Crystal & Space group & Functional & Remark & Result \\
\hline
manganese iron rhodium antimonide (Mn$_{2}$FeRh$_{4}$Sb) & Pmmn & ML-r²SCAN & probably metallic, and in good metals electrons carry most of the heat & minimum lattice thermal conductivity κ$_{min}$ 1.0 W m⁻¹ K⁻¹ \\
amorphous Zn60In20Ga10Si10 oxide & - & ML-r2SCAN+rVV10 & a learned potential made the glass & average cation coordination 4.5 \\
Rb4Na2LuP3O12 & P-1, triclinic & ML-r2SCAN shifted to the HSE06 gap & - & threshold energy for direct absorption of 10 per micrometer 8.0 eV \\
DyFeCo$_{2}$Cu$_{8}$Ge$_{4}$ & P4/mmm & ML-r²SCAN & 4f moments left out & absolute spin polarisation at the Fermi level 0 % \\